Neural-network predictions for real and hypothetical materials

Calculations on Ag₂MgSnTe₂Se₂ in #42 with ML-HSEsol yield an estimated direct gap Eg^dir of 0.63 eV. Calculations on MgCdTe₂ in #31 with ML-r2SCAN+rVV10 and r2SCAN yield a highest infrared intensity among the vibrational modes of 181 km/mol. With ML-HSE06, we obtain for Pd₄Ta₂O₉ in #165 an optical birefringence of 0.075. Calculations on a CsHCrO₄(100) slab in #14 with ML-r2SCAN yield a height of occupied surface states above the valence-band maximum (VBM) of 0.176 eV. With ML-r2SCAN+rVV10, we obtain for Pb₄BiSb₂Se in #10 a universal anisotropy index (5G_V/GR + KV/KR − 6) of 2.70. With ML-r2SCAN+rVV10, we obtain for CsH₂SeI in #51 an atomic volume of 31.1 A^3/atom. Calculations on Ca2AtF3 in R-3m with ML-r2SCAN+rVV10 yield an electron mass m* in the basal (ab) plane of 0.45 m0. Calculations on an O self-interstitial in CaBi₂O₄ in #12 (in the growth that favours it most) with ML-r2SCAN with HSE06 band edges (remark: further charges may be stable) yield an E_f(q = +1, EF = E_VBM) of 0.91 eV. With ML-r2SCAN+rVV10, we obtain for AuSn₃Te₂ in #139 a bandgap calculated with spin–orbit coupling (SOC) of 0.00 eV. Calculations on LaPuU₄Cu₄S₁₂ in #4 with ML-r2SCAN+rVV10 yield a ρ_calc of 7.24 g cm⁻³. Calculations on MnFeCo3Ga in P3m1 with ML-r2SCAN yield a stiffness coefficient c33 of 397 GPa. With ML-r2SCAN, we obtain for MgRu₂(PO₄)₃ in #167 a ρ_calc of 3.99 g cm⁻³.